# Properties predicted by machine learning for real and hypothetical materials

Calculations on K2RuONBr5 [P21/c] with ML-r²SCAN and r²SCAN+rVV10 yield an ε_ion of 2.91.
With ML-r²SCAN and HSE06, we obtain for Rb4CuGe2S7 [P-1] an ε_ion of 3.35.
With ML-r²SCAN and r²SCAN+rVV10, we obtain for Ca2GeTe2Se2 [P21/m] an ε_ion of 10.4.
Calculations on Ba3V2FeTe2O18 [C2/m] with ML-r²SCAN+U and HSE06 yield an ε_ion of 9.7.